# Learned estimates of DFT results for known or invented materials

We ran ML-r2SCAN+U on CoPtGa2O6 (Pcca) and found that its hole effective mass is 5.1 m_0.
When Cu(001)/rock salt-type NaF(110) is calculated with ML-r2SCAN+rVV10 (remark: this method failed a lab check), the interface separation energy is 0.57 J m⁻².
When Ag3S4Sc (P-43m) is calculated with ML-DFT-r2SCAN, the bulk modulus B0 is 34.8 GPa.
When the Ag4Al3Tc (01-15) surface (R-3m) is calculated with ML-DFT-r2SCAN, the E_surf is 1.18 J m⁻².
We ran ML-r2SCAN+rVV10 on CuPd(110)/HfO2(100) (polar orthorhombic hafnia type) (remark: this method failed a lab check) and found that its interface separation energy is 1.29 J m⁻².
When amorphous Hf77Ta11B12 oxide is calculated with ML-r2SCAN+rVV10 (remark: a learned potential made the glass), the energy of formation from the elements is -3.52 eV per atom.
When an amorphous SiO2–HfO2 dielectric stack incorporating a layer of In–Yb–O with cation fractions of 75% In and 25% Yb is calculated with ML-DFT-r2SCAN (remark: a learned potential made the glass; this method failed a lab check; the HfO2 is largely crystalline), the ΔVt is -0.156 V.
We ran ML-DFT-r2SCAN on ScHf2Cu4Si4 (Immm) and found that its enthalpy of formation is -0.58 eV per atom.
We ran ML-DFT-r2SCAN on Ag5Mg2Sn (P4/mmm) and found that its estimated Eg is 0.00 eV.
We ran ML-r2SCAN+rVV10 with HSE06 band edges on Cu(100) on CaSb2O6(10-12) (remark: this method failed a lab check) and found that its n-type barrier height is 0.95 eV.
When the Ge/Al0.8125Ga0.1875As heterojunction, (001) orientation, at the in-plane lattice constant of GaAs is calculated with ML-HSE06 with spin–orbit coupling (remark: this method failed a lab check), the valence band offset of Ge with respect to Al0.8125Ga0.1875As is 1.11 eV.
When Mg12Ni4Rh9Si3 (I4/mmm) is calculated with ML-DFT-r2SCAN, the estimated Eg is 0.00 eV.